Estimated by a model fitted to DFT

Hf3Ge (100) on Hf3Te2 (001); surrogate r2SCAN+rVV10; ideal work of separation: 1.6 J m-2
Ir (100) on α-W (100); surrogate r2SCAN+rVV10; ideal work of separation: 6.64 J m-2
CoGa (110) on fcc Co (111); surrogate r2SCAN+rVV10; ideal work of separation: 3.88 J m-2
I41md TaAs(001) on R-3m LaCuO2(11-20); surrogate r2SCAN+rVV10 (remark: this method failed a lab check: work of separation); ideal work of separation: 1.65 J m-2